Surrogate-model predictions

Q: What does estimated r2SCAN+rVV10 give for P213 CoSi(111) on Fd-3m Ge(111) (remark: this method failed a lab check: work of separation)?
A: The work of separation is 2.55 J/m².

Q: What does estimated r2SCAN+rVV10 give for a silver(110) (Fm-3m)/palladium(100) (Fm-3m) stack?
A: The work of separation is 3.14 J/m².

Task: estimate the estimated r2SCAN+rVV10 result for a hafnium(10-10) (P6_3/mmc)/tin selenide (100) (Pnma) stack (remark: this method failed a lab check: work of separation).
Answer: work of separation 2.29 J/m²

Task: estimate the estimated r2SCAN+rVV10 result for a NdGa2(10-12) (P6/mmm)/Zr2Ni(101) (I4/mcm) stack.
Answer: work of separation 2.89 J/m²

Task: estimate the estimated r2SCAN+rVV10 result for P63/mmc Mg(10-11) on Fm-3m NaCl(110) (remark: this method failed a lab check: work of separation).
Answer: work of separation 0.3 J/m²

Q: What does estimated r2SCAN+rVV10 give for P4mm BaTiO3(100) on Cmc21 Cs2Se3(010)?
A: The work of separation is 0.64 J/m².

Q: What does estimated r2SCAN+rVV10 give for the Mo-terminated dimolybdenum boride (001)–platinum(001) interface (remark: this method has passed no lab check, and failed one on pairs that react)?
A: The work of separation is 6.16 J/m².

Task: estimate the estimated r2SCAN+rVV10 result for a Ba2Nb5O9(001) (P4/mmm)/tantalum diboride (10-11) (P6/mmm) stack.
Answer: work of separation 1.49 J/m²

Q: What does estimated r2SCAN+rVV10 give for P42/mnm RuO2(100) on P-3m1 SrMg2As2(0001) (remark: this method failed a lab check: work of separation)?
A: The work of separation is 1.38 J/m².

Q: What does estimated r2SCAN+rVV10 give for a cadmium diarsenide (100) (I4_122)/zinc selenide (111)A (F-43m) stack?
A: The work of separation is 0.61 J/m².

Q: What does estimated r2SCAN+rVV10 give for a RbLaSe2(11-20) (R-3m)/indium antimonide (110) (F-43m) stack?
A: The work of separation is 0.83 J/m².

Task: estimate the estimated r2SCAN+rVV10 result for Cmcm CaAg(001) on Immm Ti3B4(001).
Answer: work of separation 1.54 J/m²